ML estimates for possibly hypothetical materials (not first-principles results)

## Y2RuIrSn [Imm2], (010) surface
ML-DFT (r2SCAN) results
surface energy: 1.26 J/m2